Estimated by a model fitted to DFT

formula, case, theory, migration barrier [eV]
Ge, "diffusion of interstitial Mo, q=+2", ML-estimated DFT (r2SCAN), 1.03